At the ML-r2SCAN meta-GGA level, BaO₃S (space group P2₁/m, monoclinic) shows an E_coh per atom of 5.11 eV per atom.
At the ML-r2SCAN meta-GGA level, As₂Ni₂Sr (space group C2/c, monoclinic) shows an absorption cross section per unit volume of a small sphere in water from 400 to 700 nm of 26.7 μm²/μm³.
At the ML-r²SCAN+U level, LiNi₈O₃₂Sr₇ (space group P1̄, triclinic) shows a largest atom-resolved magnetic moment of 0.98 μ_B.
At the ML-r²SCAN+rVV10 level, Cl₅Cs₃Hg (space group Pnma, orthorhombic) shows an effective hole mass along the crystallographic c axis of 11.8 m_e.
At the ML-r2SCAN meta-GGA level, Mg3Pd3In2 (space group Immm) shows a bulk resistivity × electron mean free path of 13.4 ×10⁻¹⁶ Ω m².
According to ML-r2SCAN meta-GGA, BaO₆V₂ (space group C2/c, monoclinic) has a first moment of the normalized phonon density of states of 378 1/cm.
According to ML-r²SCAN and r²SCAN+rVV10, GaGeTe (space group R-3m) has a highest infrared-active longitudinal optical mode frequency of 267 1/cm.
According to ML-r²SCAN with HSE06's shift, a-Hf₀.₆₂Al₀.₂₈Ti₀.₁O₁.₈₆ (remark: a learned potential made the glass; this method failed a lab check) has a n (λ = 633 nm) of 2.031.